Estimated by a model fitted to DFT

When the scandium arsenide (100)/Ba₄As₂O (001) interface is calculated with ML-predicted r2SCAN+rVV10 (remark: this method failed a lab check: work of separation), the interface separation energy is 0.6 J/m2.
When the neodymium aluminate (112̄0)/MgSe₂ (110) interface is calculated with ML-predicted r2SCAN+rVV10, the interface separation energy is 0.9 J/m2.
We ran ML-predicted r2SCAN+rVV10 on the CaAg (001)/indium nitride (112̄0) interface (remark: this method failed a lab check: work of separation) and found that its interface separation energy is 1.73 J/m2.
We ran ML-predicted r2SCAN+rVV10 on the trinickel diselenide (011̄2)/platinum diphosphide (100) interface (remark: this method failed a lab check: work of separation) and found that its interface separation energy is 1.66 J/m2.
When the Zr₂Ni (110)/NbRh₃ (111) interface is calculated with ML-predicted r2SCAN+rVV10, the interface separation energy is 4.94 J/m2.
We ran ML-predicted r2SCAN+rVV10 on the titanium diboride (0001)/hafnium oxide (010) [Pbca] interface (remark: this method failed a lab check: work of separation) and found that its interface separation energy is 3.55 J/m2.
We ran ML-predicted r2SCAN+rVV10 on Fm-3m LaMg3(110) on Fm-3m VH2(110) and found that its interface separation energy is 2.35 J/m2.
We ran ML-predicted r2SCAN+rVV10 on the scandium monosulfide (100)/aluminum arsenide (110) interface (remark: this method failed a lab check: work of separation) and found that its interface separation energy is 0.56 J/m2.
When the palladium diantimonide (111)/Ta₂AlC (0001) interface is calculated with ML-predicted r2SCAN+rVV10, the interface separation energy is 3.37 J/m2.
When Pnma NiGe(101) on Pm-3m NiAl(111) is calculated with ML-predicted r2SCAN+rVV10, the interface separation energy is 3.37 J/m2.
We ran ML-predicted r2SCAN+rVV10 on the LiGa (111)/gallium phosphide (110) interface (remark: this method failed a lab check: work of separation) and found that its interface separation energy is 1.01 J/m2.
When the cadmium silicon arsenide (101)/xenon (100) interface is calculated with ML-predicted r2SCAN+rVV10, the interface separation energy is 0.17 J/m2.
We ran ML-predicted r2SCAN+rVV10 on the indium arsenide (100)/iridium triarsenide (100) interface and found that its interface separation energy is 1.77 J/m2.
We ran ML-predicted r2SCAN+rVV10 on the HgIn (101̄4)/cubic carbon (110) interface (remark: this method failed a lab check: work of separation) and found that its interface separation energy is 2.08 J/m2.
We ran ML-predicted r2SCAN+rVV10 on Cmcm ZrSi2(021) on I4/mcm Hf2Ge(211) and found that its interface separation energy is 3.13 J/m2.
We ran ML-predicted r2SCAN+rVV10 on the AlInN₂ (100) [wurtzite (11-20)]/AlGaAs₂ (100) [zincblende (110)] interface and found that its interface separation energy is 1.56 J/m2.